Neural-network predictions for real and hypothetical materials.

We ran ML-r2SCAN on Te₂MnH₄ (P1̄, No. 2) (absolute temperature 300 K) and found that its lattice thermal diffusivity α$_{L}$ is 1.27 mm²/s. When AgIn5Se4Te4 (P-42m) is calculated with ML-r2SCAN+rVV10, the electron effective mass along [001] is 0.153 m₀.